Neural-network predictions (not simulated directly):

Calculations on BaCu (No. 194) with ML-r2SCAN meta-GGA yield a bulk modulus K of 17.7 GPa.

With ML-r2SCAN with HSE06 band edges, we obtain for a Sn_Al center in LiAlSn (No. 216) (optimal growth conditions for forming the defect) (remark: further charges may be stable) a defect formation energy E^f for a mid-gap Fermi level of 0.50 eV.

With ML-r2SCAN with HSE06 band edges, we obtain for a P_S center in CuMg2InS4 (No. 121) (optimal growth conditions for forming the defect) (remark: further charges may be stable) a defect formation energy E^f for a mid-gap Fermi level of 1.66 eV.

Calculations on the (20-1) surface of AgMgGaS3 (Cm) with ML-r2SCAN meta-GGA yield a surface energy σ of 0.52 J m-2.

Calculations on the (102) surface of Ir3SGe (Pnma) with ML-RPBE yield a DFT (RPBE) adsorption energy for H* of -0.49 eV.

With ML-r2SCAN meta-GGA, we obtain for the Ca2In2O5 (211) surface (No. 46) a surface energy σ of 1.26 J m-2.

Calculations on Ir2Au4Mn3 (I4/mmm) with ML-r2SCAN meta-GGA yield a bulk modulus K of 161 GPa.

Calculations on Ba2NiAgZn6 (R3m) with ML-r2SCAN meta-GGA yield an electron-phonon resistivity at 300 K of 57 uOhm cm.

With ML-r2SCAN meta-GGA, we obtain for GeNd4CO6 (No. 216) a ΔH_f of -2.76 eV per atom.

With ML-r2SCAN meta-GGA, we obtain for Ti3InN (Pm-3m) an electron-phonon resistivity at 300 K of 67 uOhm cm.

Calculations on the MgScInS4 (100) surface (No. 13) with ML-r2SCAN+rVV10 yield an E_vac − E_VBM of 6.64 eV.

Calculations on Ni9H13C9NO (No. 8) with ML-HSE06 hybrid DFT yield a high-frequency dielectric constant of 5.54.

Calculations on Ni5LaS2 (No. 139) with ML-DFT (PBEsol) yield a predicted energy band gap of 0.00 eV.

With an ML model of a learned potential, we obtain for amorphous Si87Ta13 oxynitride with 10% N a ρ of 2.98 g/cm3.

Calculations on C18H12N2O6 (No. 2) with ML-r2SCAN meta-GGA yield a G of 6.3 GPa.

With ML-r2SCAN meta-GGA, we obtain for BeGaSiBN4 (No. 82) a hole effective mass m_h* of 1.04 m_e.